a-Al21.2La9.8B4.7Si3.5O60.7 was studied in ML-DFT (r2SCAN) (remark: a learned potential made the glass), where its total dielectric constant (electronic + ionic) equals 11.5.

Within ML-DFT (r2SCAN), amorphous In37N27La23Sn13 oxide (remark: a learned potential made the glass) is found to have a total dielectric constant (electronic + ionic) of 16.2.

Within ML-DFT (r2SCAN), a-MoSi (atomic ratio Mo:Si = 38:62, 2.535 g/cm3) (remark: a learned potential made the glass) is found to have a total dielectric constant (electronic + ionic) of 18.7.

a-Si–Ca–Al–O–N (21.9 at.% Si, 18.9 at.% Ca, 2.1 at.% Al, 39.4 at.% O and 17.7 at.% N) was studied in ML-DFT (r2SCAN) (remark: a learned potential made the glass), where its total dielectric constant (electronic + ionic) equals 10.3.

a-Si21.5B8.5Ga2.8Zr2.5O64.8 was studied in ML-DFT (r2SCAN) (remark: a learned potential made the glass), where its total dielectric constant (electronic + ionic) equals 4.56.

Within ML-DFT (r2SCAN), amorphous BiInGe alloy (atomic ratio Bi:In:Ge = 48:40:12) (remark: a learned potential made the glass) is found to have a total dielectric constant (electronic + ionic) of 30.6.

Within ML-DFT (r2SCAN), amorphous Sb46Si43Hf11 oxide (remark: a learned potential made the glass) is found to have a total dielectric constant (electronic + ionic) of 9.3.

Within ML-DFT (r2SCAN), amorphous Bi54Zr46 oxide (remark: a learned potential made the glass) is found to have a total dielectric constant (electronic + ionic) of 25.3.

Within ML-DFT (r2SCAN), a-Hf22.2Sc8.3Zr4.2O65.3 (remark: a learned potential made the glass) is found to have a total dielectric constant (electronic + ionic) of 20.3.

a-Al24.4Mg7.4Nb7O61.3 was studied in ML-DFT (r2SCAN) (remark: a learned potential made the glass), where its total dielectric constant (electronic + ionic) equals 11.4.

SnO2-Al2O3-Ga2O3 glass (molar ratio 81:10.1:8.9) was studied in ML-DFT (r2SCAN) (remark: a learned potential made the glass), where its total dielectric constant (electronic + ionic) equals 13.4.

a-Si–Ba–B–O–N (36.6 at.% Si, 3.4 at.% Ba, 3 at.% B, 8.5 at.% O and 48.4 at.% N) was studied in ML-DFT (r2SCAN) (remark: a learned potential made the glass), where its total dielectric constant (electronic + ionic) equals 8.7.

amorphous Al71Ga21Pb8 oxide was studied in ML-DFT (r2SCAN) (remark: a learned potential made the glass), where its total dielectric constant (electronic + ionic) equals 10.0.

amorphous Si56Al44 oxide was studied in ML-DFT (r2SCAN) (remark: a learned potential made the glass), where its total dielectric constant (electronic + ionic) equals 5.28.

Within ML-DFT (r2SCAN), a-GaAsSb (atomic ratio Ga:As:Sb = 54:31:15) (remark: a learned potential made the glass) is found to have a total dielectric constant (electronic + ionic) of 21.7.

a-Al–Sr–O–N (42.7 at.% Al, 4.7 at.% Sr, 20 at.% O and 32.6 at.% N) was studied in ML-DFT (r2SCAN) (remark: a learned potential made the glass), where its total dielectric constant (electronic + ionic) equals 10.2.

a-Hf17.4La9.6Nb4.6Ba3.9O64.5 was studied in ML-DFT (r2SCAN) (remark: a learned potential made the glass), where its total dielectric constant (electronic + ionic) equals 19.8.

a-Al20.2Si9.5Hf7O63.3 was studied in ML-DFT (r2SCAN) (remark: a learned potential made the glass), where its total dielectric constant (electronic + ionic) equals 8.7.

Within ML-DFT (r2SCAN), a-Si–Sr–O–N (27.7 at.% Si, 15.6 at.% Sr, 27.8 at.% O and 28.9 at.% N) (remark: a learned potential made the glass) is found to have a total dielectric constant (electronic + ionic) of 10.2.

a-Si21.1Al12.9B1.8O64.2 was studied in ML-DFT (r2SCAN) (remark: a learned potential made the glass), where its total dielectric constant (electronic + ionic) equals 4.87.

a-GeSe (atomic ratio Ge:Se = 71:29) was studied in ML-DFT (r2SCAN) (remark: a learned potential made the glass), where its total dielectric constant (electronic + ionic) equals 22.0.

a-Sn25.7Zn11.5O62.8 was studied in ML-DFT (r2SCAN) (remark: a learned potential made the glass), where its total dielectric constant (electronic + ionic) equals 14.7.

Within ML-DFT (r2SCAN), a-InAsTe (atomic ratio In:As:Te = 39:36:25) (remark: a learned potential made the glass) is found to have a total dielectric constant (electronic + ionic) of 24.2.

a-Ga26.5Mg12.1Zn4.8O56.6 was studied in ML-DFT (r2SCAN) (remark: a learned potential made the glass), where its total dielectric constant (electronic + ionic) equals 11.0.

amorphous Al66La17Hf17 oxynitride with 45% N was studied in ML-DFT (r2SCAN) (remark: a learned potential made the glass), where its total dielectric constant (electronic + ionic) equals 15.1.

a-In22.2Hf14.8O63 was studied in ML-DFT (r2SCAN) (remark: a learned potential made the glass), where its total dielectric constant (electronic + ionic) equals 17.6.

Within ML-DFT (r2SCAN), a-Si–Mg–Y–B–O–N (24.2 at.% Si, 7.7 at.% Mg, 4.8 at.% Y, 3.6 at.% B, 41.8 at.% O and 17.9 at.% N) (remark: a learned potential made the glass) is found to have a total dielectric constant (electronic + ionic) of 8.2.

a-BN:H (53 at.% B, 35 at.% N and 12 at.% H, 2.640 g/cm3) was studied in ML-DFT (r2SCAN) (remark: a learned potential made the glass), where its total dielectric constant (electronic + ionic) equals 9.0.

Within ML-DFT (r2SCAN), amorphous Sn47Ni23Al16Zr14 oxynitride with 20% N (remark: a learned potential made the glass) is found to have a total dielectric constant (electronic + ionic) of 17.6.

Within ML-DFT (r2SCAN), a-Si15.6Zr11.4In7.6O65.4 (remark: a learned potential made the glass) is found to have a total dielectric constant (electronic + ionic) of 11.0.

a-Ti28.8Pb6.8O64.4 was studied in ML-DFT (r2SCAN) (remark: a learned potential made the glass), where its total dielectric constant (electronic + ionic) equals 31.7.

Ta2O5-Bi2O3-Al2O3 glass (molar ratio 65:30:5) was studied in ML-DFT (r2SCAN) (remark: a learned potential made the glass), where its total dielectric constant (electronic + ionic) equals 21.6.